Crystal & Symmetry & System & Functional & Remark & Result \\
\hline
Ti3Re2C4 & R-3m & - & ML-r2SCAN meta-GGA & - & vibrational contribution to the free energy at 298 K 54 meV/atom \\
SbPO₄ & P2₁/m, No. 11 & C_Sb center & ML-HSE06 hybrid DFT & further charges may be stable & trap depth E_c − E_t (0/-) 3.4 eV \\